# Learned estimates of DFT results for known or invented materials (not first-principles results)

ML-r2SCAN gives the Ac-Pd-Al compound AcPdAl [#62] a ρ(300 K) of 63 uOhm cm.